Estimates, from a fitted model

# ML-estimated refractive index; ML-estimated thermal expansion coefficient [10⁻⁶/K]; ML-estimated band gap energy [electron-volts]; ML-estimated melting point [kelvins]
Er₄O₁₂Si₃ is 1.78, 5.2, 7.02, 2235
LuIO5 is 1.91, 13, 3.38, 1281
BiNd₃O₆ is 2.20, 12, 3.07, 1977
cubic F₆Na₃Nd (Fm3̄m) is 1.39, 26, 9.51, 1199
Br₃H₄HgNaO₂ is 1.76, 31, 3.56, 473
CrOCl0.3Br0.7 is 2.20, 15, 2.18, 1321
AgBr₂ClPd is 2.38, 22, 1.60, 624
Ag₆Ga₃NbS₁₀ is 2.52, 10, 2.05, 1132
Sr₀.₅Nd₁.₅CoO₄ is 2.23, 12, 1.74, 1985
Br₄CuH₄K₂O₂ is 1.72, 26, 2.63, 545
CaNa₂O₂ is 1.71, 21, 5.25, 1697
Cl₂H₂O₇Sr is 1.56, 35, 7.63, 575
La₂O₇Tc₂ is 2.52, 9, 1.22, 2053
ClGdMoO₄ is 1.90, 11, 3.38, 1562
Br₂CPb₂S₃ is 2.61, 24, 2.51, 796
Ba2TaAsO6 is 2.13, 12, 3.37, 1739